However they are worded, all statements below give machine-learned estimates of the named method's results, not calculations or measurements. Some random noise has been added.

For Li at an interstitial site at the buried interface of amorphous Al2Mg2O5-covered Si(001) (remark: an idealized interface; a learned potential made the glass), surrogate r2SCAN gives the interface segregation energy (referenced to the dopant inside the semiconductor, negative if the best interface site attracts it) as about -1.63 eV.
As for an extra Nb atom between lattice sites at the boundary between SiGe(110) and a film of C49-TiSi2 (remark: an idealized interface), the interfacial dopant segregation energy with surrogate r2SCAN comes out at -2.86 eV.
For S at an interstitial site next to an interstitial W atom in zinc-blende GaSb, the binding energy (cost of moving the two defects far apart, all species neutral) expected from surrogate HSE06 is 0.9 eV.
For the interface segregation energy for an extra Mo atom between lattice sites at the Gd (hcp)/Si(001) interface (remark: an idealized interface), the surrogate r2SCAN value is about -2.7 eV.
Checked the surrogate HSE06 pair binding energy for Mg at a site normally held by Si directly beside Mg occupying one Si site in Si (Fd-3m) (remark: all defects neutral) and got 1.4 eV.
Turning to the nearest-neighbour pair of a single Sc interstitial and Mn at a site normally held by Ge in SiGe, the surrogate HSE06 defect-pair binding energy (all species neutral, positive for attraction) amounts to 2.2 eV.
When one Na atom in an interstitial position at the Y2In (relaxed from COD 1539401)/Si(001) interface (remark: an idealized interface) is treated with surrogate r2SCAN, the interfacial dopant segregation energy is -0.9 eV.
The surrogate HSE06 value of the complex binding energy (sum of the two neutral formation energies minus that of the neutral pair) for the first-neighbour pair formed by interstitial Ti and the Se_Ge substitutional defect in germanium is 1.41 eV.
The table lists the surrogate HSE06 defect-pair binding energy for the nearest-neighbour pair of Mg on a host lattice site and As at a site normally held by Ge in Ge (remark: all defects neutral) as 2.1 eV.
Based on surrogate r2SCAN, the segregation energy (energy change on moving the dopant from inside the semiconductor to its most stable interface site) for As substituting for Si at the SiGe3(001) face beneath a layer of amorphous Dy0.6Hf0.4O1.7 (remark: an idealized interface; a learned potential made the glass) is estimated at -1.03 eV.
In the case of the Ag interstitial with a single F atom replacing S as its nearest neighbour in zinc-blende ZnS, the defect-pair binding energy (all species neutral, positive for attraction) from surrogate HSE06 is about 1.2 eV.
